Estimates, from a fitted model

For each compound: ML-estimated modulus of rigidity [gigapascals]; ML-estimated average atomic volume [Å^3]; ML-estimated Debye temperature [kelvin]; ML-estimated indentation hardness [GPa]; ML-estimated highest optical phonon frequency [cm^-1]
MgAgSmP2: 41, 21, 318, 4.14, 324
Ga2Ni: 44, 14.8, 341, 4.44, 225
Cu0.08Ni0.92: 80, 11.0, 456, 1.84, 297
Y0.99Ca0.01CrO3: 110, 10.9, 600, 13.5, 702
Ti2AlC0.9N0.1: 120, 13.7, 714, 5.3, 652
Sr2.91Ca0.09WO6: 55, 14.5, 382, 6.1, 825
Ga0.0973In0.8757Te: 16, 31, 165, 1.24, 176
Fe2Sr5H14: 35, 11.8, 411, 3.74, 1692
Cd3ZrPr: 32, 24, 213, 2.20, 179
SrNd8Ge2O17: 55, 15.0, 395, 8.2, 698
Ti2.6Hf0.4Os1.1C1.8: 130, 12.6, 472, 11.5, 663
Al2Dy2BaO7: 100, 12.2, 515, 11.0, 756
ZrMnK2Sb2: 15, 31, 192, 2.22, 273
Ni4TiSi2: 90, 11.9, 454, 9.9, 424
Ca3Al2Si3S12: 29, 21, 388, 4.13, 581
Co2.81Al0.19O4: 80, 9.3, 554, 13.1, 688